Task: estimate the ML-r2SCAN result for Pd with K in solid solution (650 K).
Answer: segregation free energy at grain boundaries (ΔF_seg) -0.95 eV

Task: estimate the ML-HSE06 result for niobium on the hafnium site (Nb_Hf) in Sr7Hf(BO3)6 (space group R-3, #148) (remark: further charges may be stable).
Answer: (+/0) donor level above the valence band 3.15 eV

Q: What does ML-r2SCAN give for Sr3GaN3 (space group C2/m)?
A: The K0 is 77 GPa.

Q: What does ML-r2SCAN, quasi-harmonic to first order give for CrPt (space group P4/mmm, #123)?
A: The αV/3 at 300 K (r2SCAN) is 10.5 ×10⁻⁶ K⁻¹.

Task: estimate the ML-r2SCAN+rVV10 result for a VTe2 contact to MoSe2 monolayer.
Answer: work of separation without relaxation 0.30 J/m^2

Q: What does ML-r2SCAN give for amorphous Ta0.66Ga0.24Sn0.1O2.21 (remark: a learned potential made the glass)?
A: The static dielectric constant ε0 is 15.4.

Task: estimate the ML-r2SCAN result for Dy2ZrGeS7 (space group C2/c, #15).
Answer: high-frequency relative permittivity 7.14

Task: estimate the ML-r2SCAN result for amorphous SiO2/HfO2 with a mixed-oxide dipole layer (75% Sc, 25% Pb) (remark: a learned potential made the glass; this method failed a lab check; the HfO2 is largely crystalline).
Answer: Vt shift -0.342 V

Task: estimate the ML-HSE06 on a learned potential's paths result for O_i diffusion in Zn3PoO6 (space group R3, #146) (ion charge: 2, path: the easiest).
Answer: activation barrier for hopping 0.96 eV

Task: estimate the ML-r2SCAN+rVV10 result for Bi2ScO5 (space group Cc, #9).
Answer: formation energy per atom -2.04 eV/atom

Q: What does ML-r2SCAN with HSE06 band edges give for Mg vacancy in MgAgAs (space group Pnma) (remark: further charges may be stable)?
A: The (0/−) acceptor level above the valence band is 0.01 eV.

Q: What does ML-r2SCAN+rVV10 give for amorphous Zr0.68H0.32 (ρ = 2.598 g/cm³) (remark: a learned potential made the glass)?
A: The formation energy per atom (E_form) is -0.14 eV/atom.

Task: estimate the ML model of a dielectric-dependent hybrid + spin-orbit coupling result for K0.5Ag0.5Ta0.75Nb0.25O3/PbZr0.5Ti0.5O3 on SrZr0.5Hf0.5O3(001) (remark: this method failed a lab check).
Answer: CBO (PbZr0.5Ti0.5O3 relative to K0.5Ag0.5Ta0.75Nb0.25O3) 0.54 eV

Task: estimate the ML-r2SCAN result for C in W at 500 K.
Answer: segregation free energy at grain boundaries (ΔF_seg) -2.85 eV

Task: estimate the ML-r2SCAN+rVV10 result for Sb(0001) bonded to shcherbinaite-structured V2O5(001) (remark: this method failed a lab check).
Answer: ideal work of separation (W_sep) 0.41 J/m^2

Q: What does ML-r2SCAN+rVV10 with HSE06 band edges give for LaZn(110) (Pm-3m) deposited on Sr3P2O8(0001) (R-3m) (remark: this method failed a lab check)?
A: The n-type SBH is 2.19 eV.

Task: estimate the ML-r2SCAN+rVV10 with HSE06 band edges result for Ti2O3(0001) (R-3c) deposited on BiGaO3(001) (Pcca) (remark: this method failed a lab check).
Answer: n-type SBH 0.24 eV

Task: estimate the ML-r2SCAN result for Mg2SiRhAs2 (space group Ibam, #72).
Answer: unscreened plasma frequency 2.82 eV

Task: estimate the ML-r2SCAN result for Mg6Zn3Ag2Pd5 (space group P-4m2, #115).
Answer: formation energy per atom -0.47 eV/atom

Task: estimate the ML-r2SCAN result for Ba2HfSi3O10 (space group P1).
Answer: electronic contribution to the dielectric constant from r2SCAN 2.99

Q: What does ML-r2SCAN+rVV10 with HSE06 band edges give for HoS(100) (Fm-3m) deposited on La2O2S(01-11) (P-3m1) (remark: this method failed a lab check; 4f levels left out)?
A: The n-type SBH is 0.46 eV.

Q: What does ML-r2SCAN with HSE06 band edges give for Hf2Ga3 on 3C-SiC(110) (remark: this method failed a lab check)?
A: The n-type SBH is 0.56 eV.

Q: What does ML-RPBE give for the (10-10) Ti2AlS surface (space group P63/mmc, #194)?
A: The ΔE_H (RPBE) is -0.50 eV.

Q: What does ML-RPBE give for the (0001) surface of Yb3Mn7B2 (space group P63/mmc)?
A: The ΔE_C (RPBE) is 1.45 eV.

Task: estimate the ML-r2SCAN+rVV10 result for amorphous Si35Ba25Pb24Se16 oxide (remark: a learned potential made the glass).
Answer: Young's modulus of elasticity 39.1 GPa

Task: estimate the ML-r2SCAN result for MgZr5Mn4 (space group P4/mmm, #123).
Answer: estimated band gap 0.00 eV

Task: estimate the ML-r2SCAN result for K2Li4SbAsO8 (space group C2/c, #15).
Answer: G 40.9 GPa

Task: estimate the ML-r2SCAN+rVV10 result for BaCu2O2(100) (I41/amd)/MgAl2O4(111) (Fd-3m), coincidence cell 3 (remark: this method failed a lab check).
Answer: separation work 2.52 J/m^2

Task: estimate the ML-r2SCAN result for C16H17N3O2 (space group P-1, #2).
Answer: direction-averaged coefficient of linear thermal expansion (CLTE) at 300 K 21.7 ×10⁻⁶ K⁻¹

Task: estimate the ML-r2SCAN, quasi-harmonic to first order result for Zr2Ru5AsC2 (space group R-3m, #166).
Answer: αV/3 at 300 K (r2SCAN) 7.3 ×10⁻⁶ K⁻¹

Task: estimate the ML-r2SCAN+rVV10 result for amorphous Ge0.15Si0.15Te0.6S0.1 (remark: a learned potential made the glass).
Answer: formation energy per atom (E_form) -0.04 eV/atom

Q: What does ML-r2SCAN give for TaCr2/SiGe(110)?
A: The interfacial energy per unit area (γ_int) is 0.87 J/m^2.